Estimated by a model fitted to DFT

estimated r2SCAN+rVV10 gives a Bi2O2Se(101)/ε-GaSe(0001) stack a work per unit area to separate the interface into two free surfaces of 0.29 J/m².

estimated r2SCAN+rVV10 predicts that a Rh(100)/Bi(0001) stack has a work per unit area to separate the interface into two free surfaces of 2.49 J/m².

estimated r2SCAN+rVV10 predicts that a rhombohedral LaAlO3(10-14)/YCrO3(100) stack has a work per unit area to separate the interface into two free surfaces of 3.53 J/m².

estimated r2SCAN+rVV10 predicts that a ThP(100)/YB4(110) stack has a work per unit area to separate the interface into two free surfaces of 2.17 J/m².

estimated r2SCAN+rVV10 gives Pbam Ti9Se2(100) on Fd-3m LaNi2(100) a work per unit area to separate the interface into two free surfaces of 3.36 J/m².

estimated r2SCAN+rVV10 gives a PtGe2(101)/MgB2(10-11) stack a work per unit area to separate the interface into two free surfaces of 2.29 J/m².

estimated r2SCAN+rVV10 gives La(111) on RuB2(210) (ruthenium diboride structure) (remark: this method has passed no lab check, and failed one on pairs that react) a reversible work per unit area to separate the interface into two free surfaces of 3.03 J/m².

estimated r2SCAN+rVV10 gives a Zr3AlN(001)/Mo3B2(201) stack a work per unit area to separate the interface into two free surfaces of 3.8 J/m².

estimated r2SCAN+rVV10 predicts that a HfRu(110)/BaAg5(0001) stack has a work per unit area to separate the interface into two free surfaces of 2.55 J/m².

estimated r2SCAN+rVV10 gives Pm-3m ScPd3(111) on P63/mmc C(0001) a work per unit area to separate the interface into two free surfaces of 0.65 J/m².

estimated r2SCAN+rVV10 predicts that a PtCoO2(01-12)/AcH2(110) stack has a work per unit area to separate the interface into two free surfaces of 2.23 J/m².

estimated r2SCAN+rVV10 predicts that F-43m YNiSb(110) on Pnma GdGaO3(100) has a work per unit area to separate the interface into two free surfaces of 1.47 J/m².

estimated r2SCAN+rVV10 gives I41/a BaWO4(001) on Pnma SrZrO3(010) a work per unit area to separate the interface into two free surfaces of 1.4 J/m².

estimated r2SCAN+rVV10 gives a Zr5Te4(110)/TeO2(100) stack (remark: this method failed a lab check: work of separation) a work per unit area to separate the interface into two free surfaces of 1.52 J/m².

estimated r2SCAN+rVV10 gives the Si-terminated CoSi(111)/Sr(111) interface (remark: this method has passed no lab check, and failed one on pairs that react) a reversible work per unit area to separate the interface into two free surfaces of 2.49 J/m².

estimated r2SCAN+rVV10 predicts that a PdHg(110)/Y2BiO2(103) stack has a work per unit area to separate the interface into two free surfaces of 1.22 J/m².

estimated r2SCAN+rVV10 predicts that Fm-3m KCl(100) on Fm-3m Li2Se(110) has a work per unit area to separate the interface into two free surfaces of 0.24 J/m².

estimated r2SCAN+rVV10 predicts that a Ta2C(0001)/WSi2(001) stack has a work per unit area to separate the interface into two free surfaces of 4.88 J/m².

estimated r2SCAN+rVV10 predicts that a LaPt2(111)/Ba2ZnAs2(010) stack (remark: this method failed a lab check: work of separation) has a work per unit area to separate the interface into two free surfaces of 1.32 J/m².

estimated r2SCAN+rVV10 gives a Ta(111)/RbTbSe2(10-14) stack (remark: this method failed a lab check: work of separation) a work per unit area to separate the interface into two free surfaces of 1.5 J/m².

estimated r2SCAN+rVV10 predicts that Cu(001) on Pt-ended PtCoO2(0001) (delafossite structure) (remark: this method has passed no lab check, and failed one on pairs that react) has a reversible work per unit area to separate the interface into two free surfaces of 5.06 J/m².

estimated r2SCAN+rVV10 gives a PdHg(110)/LuPd(110) stack a work per unit area to separate the interface into two free surfaces of 2.7 J/m².

estimated r2SCAN+rVV10 predicts that a Nb3Au(100)/hexagonal MoS2(0001) stack (remark: this method failed a lab check: work of separation) has a work per unit area to separate the interface into two free surfaces of 1.46 J/m².

estimated r2SCAN+rVV10 gives P6/mmm NbAu2(10-10) on C2/c SnNb2O6(100) (remark: this method failed a lab check: work of separation) a work per unit area to separate the interface into two free surfaces of 2.65 J/m².